A fitted model's guesses for materials that may not exist (not first-principles results)

ML-r²SCAN+rVV10 predicts that Ti3AlC(110) grown on Mo2N(001) (remark: this method failed a lab check) has a work of separation per unit area of 4.6 J m-2.
ML-r²SCAN+rVV10 predicts that Tb(0001) grown on monoclinic Ga2O3(100) (remark: this method failed a lab check) has a work of separation per unit area of 2.4 J m-2.